{"compound": "NbIn2Pt3", "space_group": "P4/mmm", "method": "ML-r2SCAN", "interband part of Im ε(ω) at a photon energy of 1.5 eV": 26}
{"compound": "BaRh3In3", "space_group": "Pmmn", "method": "ML-r2SCAN", "interband part of Im ε(ω) at a photon energy of 1.5 eV": 24}
{"compound": "CaSnSe2", "space_group": "P4/mmm", "method": "ML-r²SCAN+rVV10", "interband part of Im ε(ω) at a photon energy of 1.5 eV": 12}
{"compound": "La6Hf2Al3Cu4", "space_group": "P-4", "method": "ML-r2SCAN", "interband part of Im ε(ω) at a photon energy of 1.5 eV": 29}
{"compound": "AuZnIn5", "space_group": "P4/mmm", "method": "ML-r2SCAN", "interband part of Im ε(ω) at a photon energy of 1.5 eV": 34}
{"compound": "SrMg2IrZn", "space_group": "P4/mmm", "method": "ML-r2SCAN", "interband part of Im ε(ω) at a photon energy of 1.5 eV": 4.9}
{"compound": "O2Zn6Ga3", "space_group": "P-62m", "method": "ML-r2SCAN", "interband part of Im ε(ω) at a photon energy of 1.5 eV": 28}
{"compound": "Y6MnS8", "space_group": "Fm-3m", "method": "ML-r2SCAN", "interband part of Im ε(ω) at a photon energy of 1.5 eV": 4.3}
{"compound": "ScRhAu2", "space_group": "I4/mmm", "method": "ML-r2SCAN", "interband part of Im ε(ω) at a photon energy of 1.5 eV": 24}
{"compound": "CaDy6Mg2Zn18", "space_group": "Pm-3m", "method": "ML-r2SCAN", "interband part of Im ε(ω) at a photon energy of 1.5 eV": 30}
{"compound": "RuGe2", "space_group": "C2/m", "method": "ML-r2SCAN", "interband part of Im ε(ω) at a photon energy of 1.5 eV": 12}
{"compound": "Ca2TaPt3Ge4", "space_group": "P-4m2", "method": "ML-r2SCAN", "interband part of Im ε(ω) at a photon energy of 1.5 eV": 23}
{"compound": "Dy3YAl2B6", "space_group": "Im-3m", "method": "ML-r2SCAN", "interband part of Im ε(ω) at a photon energy of 1.5 eV": 18}
{"compound": "Ta4CrSi3", "space_group": "I4/mcm", "method": "ML-r2SCAN", "interband part of Im ε(ω) at a photon energy of 1.5 eV": 29}
{"compound": "Zn6Ir2Ga", "space_group": "Immm", "method": "ML-r2SCAN", "interband part of Im ε(ω) at a photon energy of 1.5 eV": 20}
{"compound": "Y4CoAu", "space_group": "P-1", "method": "ML-r2SCAN", "interband part of Im ε(ω) at a photon energy of 1.5 eV": 23}
{"compound": "Zr2Sc3Zn2In2Fe6Si6", "space_group": "I4/mmm", "method": "ML-r2SCAN", "interband part of Im ε(ω) at a photon energy of 1.5 eV": 23}
{"compound": "Hf5BeIn6Ga10Ni2", "space_group": "I23", "method": "ML-r2SCAN", "interband part of Im ε(ω) at a photon energy of 1.5 eV": 36}
{"compound": "Eu3Be2Sb4", "space_group": "C2/m", "method": "ML-r²SCAN+rVV10", "interband part of Im ε(ω) at a photon energy of 1.5 eV": 5.9}
{"compound": "Y8AuGa2", "space_group": "C2/m", "method": "ML-r2SCAN", "interband part of Im ε(ω) at a photon energy of 1.5 eV": 25}
{"compound": "Sn3Te", "space_group": "Pm-3n", "method": "ML-r2SCAN", "interband part of Im ε(ω) at a photon energy of 1.5 eV": 35}
{"compound": "Ca6Cu7", "space_group": "R-3m", "method": "ML-r2SCAN", "interband part of Im ε(ω) at a photon energy of 1.5 eV": 11}
{"compound": "Mg3Ti2C", "space_group": "P6_3/mmc", "method": "ML-r2SCAN", "interband part of Im ε(ω) at a photon energy of 1.5 eV": 25}
{"compound": "CaScSn6", "space_group": "P4/mmm", "method": "ML-r2SCAN", "interband part of Im ε(ω) at a photon energy of 1.5 eV": 41}